ML-r2SCAN with HSE06 band edges predicts that a hydrogen interstitial (H_i) in trigonal Hf2CN4 (P-3m1, no. 164) (Δμ at the growth limit of lowest defect ΔHf) (remark: further charges may be stable) has a defect formation enthalpy with the Fermi energy at midgap of 1.37 eV. ML-r2SCAN+rVV10 with HSE06 band edges gives interstitial Se in Ag3TaSe3S (R3m) (in the growth that favours it most) (remark: further charges may be stable) a defect formation enthalpy with the Fermi energy at midgap of 1.31 eV.